Estimates, from a fitted model

The ML-estimated C33 characteristic of Ba₅Tm₈Zn₄S₂₁ is 99 GPa.